A fitted model's guesses.

V$_2$AlC/AlSb(001) stack / ML-r2SCAN / interface energy E$_{int}$ 1.28 J/m^2
Fr2AgScCl6 (Fm-3m) / ML-r²SCAN+rVV10 / m$_h$ 1.31 m0